Q: What does ML-r2SCAN give for the (0001) surface of Cu2ZnSn (P63/mmc)?
A: The surface formation energy is 0.77 J/m2.

Task: estimate the ML-r2SCAN result for the (311) surface of CuInAl4S8 (F-43m).
Answer: surface formation energy 0.56 J/m2

Q: What does ML-r2SCAN give for the (010) surface of Sr2GeAs2 (P21/c)?
A: The surface formation energy is 0.65 J/m2.

Task: estimate the ML-r2SCAN result for a (310)-oriented tetragonal Pa$_{3}$Ge$_{2}$ surface (P4/mbm).
Answer: surface formation energy 1.58 J/m2